Estimates, from a fitted model

# ML-estimated transverse sound velocity [km/s]; ML-estimated thermal conductivity κ [W m⁻¹ K⁻¹]; ML-estimated Debye characteristic temperature [kelvins]; ML-estimated highest phonon frequency ω_max [cm⁻¹]
Zr-Ta-Fe compound ZrTaFe is 2.33, 10.2, 287, 279
GaZr3H12N is 3.23, 3.60, 468, 1994
Pr0.02Sr0.98 is 1.46, 31.0, 142, 106
K2NbAgSe4 (potassium niobium silver selenide) is 1.39, 0.79, 150, 308
C0.75Si0.25O2 is 2.46, 4.03, 325, 1906
Cr5AsB1.8Al0.2 is 4.18, 8.8, 581, 643
ErGe4Ru4 is 2.83, 7.5, 342, 324
Li2.87Ag0.13SbS4 is 2.24, 2.24, 285, 438